Approximate values from a learned model for materials that may not exist

| Compound | Space group | Case | Theory | Remark | Result |
|---|---|---|---|---|---|
| cubic ZrFe4In | F-43m | In/Zr site exchange, charge: 0 | ML-DFT (r2SCAN) | - | antisite pair formation energy (nearby sites) 0.8 eV |
| triclinic Ga8Ti7OsO28 | P1 | - | ML-DFT (r2SCAN) | - | κL (avg., isotopically pure, 300 K, r2SCAN-BTE) 4 W/(m·K) |
| a-Se68As16Si16 | - | - | ML-r2SCAN with HSE06's shift | a learned potential made the glass; this method failed a lab check | estimated Tauc gap energy ET 1.9 eV |
| amorphous TiO2/B2O3/Al2O3-doped SiO2 (10.6 mol% TiO2, 3.7 mol% B2O3 and 2.1 mol% Al2O3) | - | - | ML-r2SCAN+rVV10 | a learned potential made the glass | density (d) 2.3 g cm⁻³ |